ML estimates for possibly hypothetical materials (not first-principles results)

With ML-r2SCAN, we obtain for NaYSiO4 in Pnma a low-frequency dielectric constant of 8.1.